formula & symmetry & system & method & remark & result \\
\hline
amorphous hafnium zirconium silicon oxide (Hf₀.₅₂Zr₀.₃₆Si₀.₁₂O₂) & - & - & ML-r²SCAN+rVV10 & a learned potential made the glass & formation energy -3.61 eV/atom \\
AgMgGaSe₃ & #9 & - & ML-r²SCAN+rVV10 & - & hole mass 0.97 m_e \\
La₆As₂PSe₃ & #12 & - & ML-r²SCAN+rVV10 & - & predicted band gap 0.00 eV \\
ZrTa₅C₂ (101) & #99 & - & ML-r2SCAN & - & work function 3.78 eV \\
Be9O2F14 & P-3 & - & ML-HSE06 & - & electronic permittivity 1.86 \\
ZrCuAl₄ (112) & #139 & - & ML-r2SCAN & - & work function 4.27 eV \\
Cs2Ag2PaTe4 & C2/m & - & ML-r²SCAN+rVV10 & - & predicted band gap 0.68 eV \\
Os (101̄0)–1L-PtSe₂ interface & - & - & ML-r²SCAN+rVV10 & - & unrelaxed work of separation 2.44 J/m² \\
AlTiSe₃O₈ (202̄3) & #186 & - & ML-r²SCAN+U & - & surface energy 0.48 J/m² \\
InAs (110)–ScPd interface & - & - & ML-r2SCAN & - & interface energy -0.16 J/m² \\
Sr₂AlSbN₄ (010) & #31 & - & ML-r2SCAN & - & surface energy 0.73 J/m² \\
TlNbI3PCl2 & P1 & (102) surface & ML-r²SCAN+rVV10 & - & surface energy 0.16 J/m² \\
TbAg₃GeRu & #194 & - & ML-r2SCAN & - & resistivity at 300 K 41.5 μΩ cm \\
Ag₃TaSe₄ (100) & #215 & - & ML-r2SCAN & - & ionization potential 4.48 eV \\
Ca₂RhCu₂ (010) & #71 & - & ML-RPBE & - & adsorption energy of CO by RPBE -1.68 eV \\
amorphous Ge-Sb-Se-Te (22 at.% Sb, 21 at.% Se and 13 at.% Te, balance Ge) & - & - & ML-r2SCAN & a learned potential made the glass & static dielectric constant 28.7 \\